Estimates, from a fitted model

# ML-estimated thermal conductivity k [W/(m K)]; ML-estimated modulus of compression [GPa]; ML-estimated formation enthalpy [eV per atom]; ML-estimated melting temperature [K]; ML-estimated volume per atom V₀ [Å³]
Ba3Sr7Ge3Te10S6, 0.59 33.3 -1.54 1360 31.3
Ca4.7Nd0.3P3O12F, 1.97 97 -3.36 1928 12.55
BeAl1.977Sc0.023O4, 26.6 240 -3.43 2158 8.17
CdMgS4Sn, 1.49 55 -0.92 1234 22.8
BiBr2CuSe, 0.69 32.2 -0.53 749 26.0
Er5La3O12, 2.74 144 -3.85 2495 15.32
ordered AlS0.5Se0.5, 9.1 30.7 -1.09 1307 22.8
Nd6Hf2Pt6O25, 2.76 181 -2.39 1949 12.77
Sr0.15Co0.85As2.92, 3.76 113 -0.30 1262 17.60
Cd0.08Zn0.92Te, 5.3 49.3 -0.59 1422 28.5
PdSbTm, 3.04 100 -1.19 1775 22.5
P-31m Sb2Pb0.3Ca0.7O6, 4.88 105 -1.93 1669 13.52
Zr3Ni3Bi4, 2.98 107 -0.52 1530 20.0
BGd3O3Te3, 1.86 54 -2.47 1624 21.6
R-3m LiCoS2, 4.84 70 -0.89 1283 14.97
I4/mmm Ru2Ta2Y, 35.3 167 -0.37 2155 18.06
NiPtSb, 21.4 166 -0.35 1367 15.93
Ag2GeO6Te, 2.38 93 -1.10 1084 12.98
Hg0.9Mn0.1Se, 0.69 51 -0.29 946 27.2
Zn0.85Mg0.15Se, 4.50 62 -0.96 1617 23.2
Se2SrTe, 4.29 34.2 -1.12 1030 28.4
BiS5, 1.09 18.9 -0.13 638 24.8
P6_3/mmc CsO2Pr, 1.67 72 -2.83 1880 20.3
RuTeY, 6.2 97 -0.84 1767 22.2